Values estimated by a neural network for known or invented materials (not first-principles results).

We ran ML-r²SCAN+rVV10 on melt-quenched amorphous Ge23Te45S32 (at.%) (remark: a learned potential made the glass) and found that its density is 4.39 g/cm³. When melt-quenched amorphous Si24Te76 (at.%) is calculated with ML-r²SCAN+D3 (remark: a learned potential made the glass), the formation energy is 0.04 eV/atom. When Cs2ThTe3 (C2/m) is calculated with ML-r²SCAN+rVV10, the mean electron mass is 1.00 electron masses. We ran ML-r2SCAN meta-GGA on Ca12Co5Cu (Immm) and found that its energy of formation is 0.10 eV per atom. We ran ML-HSE06+SOC on a Ge0.875Sn0.125/In0.25Al0.75As0.25P0.75 heterostructure, strained to Ge (110) (remark: this method failed a lab check) and found that its hole barrier from the first layer into the second is 1.61 eV. We ran ML-r2SCAN meta-GGA on As5LaSe5(130) (C2/m) and found that its work function is 4.80 eV. When Fe3Co3Cu2Si4Ni5 (Ama2) is calculated with ML-r2SCAN meta-GGA, the shear modulus is 81 GPa. We ran ML-r2SCAN meta-GGA on barium sulphate (BaSO4) (Pnma) and found that its mean electron mass is 0.52 electron masses. We ran ML-r²SCAN+rVV10 on amorphous Zn45Sb34Mg21 oxide (remark: a learned potential made the glass) and found that its formation energy is -1.85 eV/atom. We ran ML-r2SCAN meta-GGA on Ba6Pd5In (Cmmm) and found that its bulk modulus is 33.6 GPa. When the (010) surface of Ni8GaSi7 (P-1) is calculated with ML-r2SCAN meta-GGA, the surface energy is 1.83 J/m². When amorphous Al60W25Zr15 oxide is calculated with ML-r²SCAN+rVV10 (remark: a learned potential made the glass), the formation energy is -2.93 eV/atom. When the (8-3-52) surface of MoTe (R-3) is calculated with ML-r²SCAN+rVV10, the surface energy is 0.33 J/m². We ran an ML model of the study of adsorption in HSE06 (starting from r²SCAN's structures) on CoRhMo2(010) (Pmn2_1) and found that its adsorption energy of S by HSE06 is -2.70 eV. When 2L-Ni2TlSe3 is calculated with ML-r²SCAN+rVV10 (remark: this method failed a lab check), the work of separation is 0.444 J/m². When ScIr5Sn7 (Imm2) is calculated with ML-r2SCAN meta-GGA, the plasma frequency is 2.46 eV. We ran ML-r2SCAN meta-GGA on the (110) surface of Pt2VZn (Fm-3m) and found that its adsorption energy of N by r2SCAN is -1.17 eV. When HfSc2As2PtO12 (Cm) is calculated with ML-HSE06 hybrid DFT, the electronic permittivity is 4.40. We ran ML-r²SCAN+rVV10 on C2H12Y2P2 (P2_1/c) and found that its hole mass is 1.51 m_e. When BaYLuS4 (P-1) is calculated with ML-r2SCAN meta-GGA, the energy of formation is -2.42 eV per atom. We ran ML-r²SCAN+rVV10 on monolayer MoSe2 on Cd(10-10) and found that its unrelaxed work of separation is 0.43 J/m². We ran ML-r2SCAN meta-GGA on MgTeO4 (Pbcn) and found that its estimated band gap is 2.73 eV. When 1L PtS2 in contact with Al(100) is calculated with ML-r²SCAN+rVV10, the unrelaxed work of separation is 0.82 J/m². We ran ML-HSE06 hybrid DFT on the point defect N_Se in RuAsSe (P2_1/c) (remark: further charges may be stable) and found that its transition level above valence band (+1/0) is 0.31 eV.